Surrogate-model predictions

When Mo replacing a Zr atom paired with interstitial Na in monoclinic ZrO2 (space group P21/c) is calculated with ML-HSE06 (remark: shallow levels aren't counted), the +3/+2 level, VBM-referenced is 2.58 eV.